These calculated values have been blurred a little, so none is exact.

System: a solid solution of iodine in molybdenum at a temperature of 600 K; functional: approximate DFT (r2SCAN); free energy of segregation to grain boundaries: about -1.91 eV.
Turning to a solid solution of cobalt in nickel at a temperature of 400 K, the approximate DFT (r2SCAN) free energy of segregation to grain boundaries amounts to -0.30 eV.
According to approximate DFT (r2SCAN), the free energy of segregation to grain boundaries for a solid solution of cadmium in silver at a temperature of 550 K equals about 0.1 eV.
This section concerns a solid solution of niobium in molybdenum at a temperature of 500 K, whose free energy of segregation to grain boundaries in approximate DFT (r2SCAN) is -0.30 eV.
